Compound & Symmetry & Case & Method & Remark & Result \\
\hline
As24Sb11Se45Si5Te15 glass & - & - & ML-HSE06 & a learned potential made the glass & estimated band gap excluding tail states 1.92 eV \\
MgSc2GeO6 & R3 & - & ML-r2SCAN & - & ε(0) 14.8 \\
BaSiC3(0001) & P6_3/mmc & - & ML-r2SCAN & - & workfunction 2.25 eV \\
Nb2AsS10(100) & P2_12_12 & from the bulk band edges & ML-HSE06 & - & IP 5.91 eV \\
Sr4ZnTe11O16(12-1) & Pm & - & ML-r2SCAN & - & γ_surf 0.34 J/m2 \\
Pm-3m LaAlO3(100) on P63/mmc GaSe(0001) & - & - & ML-r2SCAN+rVV10 with HSE06 band edges & - & valence band offset (LaAlO3 relative to GaSe) -0.82 eV \\
Ba0.5Sr0.5HfO3/BiScO3 heterojunction (substrate: YInO3(001)) & - & - & an ML model of a dielectric-dependent hybrid with spin–orbit coupling & this method failed a lab check & valence band offset (Ba0.5Sr0.5HfO3 relative to BiScO3) -1.30 eV \\
DyOCl & P2_1/c & - & ML-r2SCAN & - & ε(0) 10.8 \\
GeO2-MgO-TiO2-Sc2O3 glass (29 mol% MgO, 13.5 mol% TiO2 and 3.6 mol% Sc2O3, balance GeO2) & - & - & an ML model of a learned potential & - & density 3.62 g/cm^3 \\
RbTa(PO4)2 & C2/m & - & ML-r2SCAN & - & electron effective mass m* 1.55 m0 \\
TlY on amorphous ZrO2 & - & - & ML-r2SCAN & a learned potential made the glass & unrelaxed work of separation 3.12 J/m2 \\
GdScO3 & P4_2mc & - & ML-r2SCAN & - & estimated electronic band gap 4.27 eV \\
Li6CuB4O10 & P1 & - & ML-r2SCAN & - & formation energy per atom -2.32 eV atom⁻¹ \\
ScSeF & P2_1/c & - & ML-r2SCAN & - & high-frequency dielectric constant 5.67 \\
Zn₀.₇₆Al₀.₂₄Ox glass & - & - & ML-r2SCAN+rVV10 & a learned potential made the glass & E_form -2.00 eV atom⁻¹ \\
PtBi/c-BN(001) interface & - & - & ML-r2SCAN & - & interfacial energy 4.92 J/m2 \\